Calculated results with some random noise added

- wurtzite AlN, Ga_Al-Ti_Al pair: approximate HSE06 Fermi-level-dependent binding energy at the valence band's top 0.42 eV
- polar orthorhombic HfO2, Y_Hf-Y_Hf pair: approximate HSE06 (remark: the host may rearrange around Y_Hf–Y_Hf(+2); the host may rearrange around Y_Hf(+1)) binding energy for E_F pinned at the host's own trapped hole's level 0.43 eV